| Compound | Symmetry | Theory | K$_0$ [GPa] |
|---|---|---|---|
| orthorhombic Sn$_2$In$_9$GeO$_{17}$ | Amm2, no. 38 | ML-PBEsol | 125 |
| rhombohedral Bi$_2$CuNb$_6$Br$_2$O$_{20}$ | R-3, no. 148 | ML-r2SCAN+U | 97 |
| orthorhombic HfSc$_3$Si$_8$ | Pmm2, no. 25 | ML-LDA | 117 |
| Mg2RhPdIn2 | P-4m2 | ML-r2SCAN | 90 |
| monoclinic NaP2V | C2/c | ML-r2SCAN | 38 |
| TlNiO2 | C2/m | ML-r2SCAN+U | 74 |
| Sr24ZrGe7O40 | Imm2 | ML-r2SCAN | 93 |
| Mg2Pd8Ag | C2/m | ML-r2SCAN | 147 |